Calculated results with some random noise added

1. monoclinic HfO2 (P21/c), Si replacing a Hf atom next to substitutional Y on the Hf sublattice: approximate HSE06 (remark: the host may rearrange around Si_Hf–Y_Hf(+1)) transition level above valence band (+1/0) 0.37 eV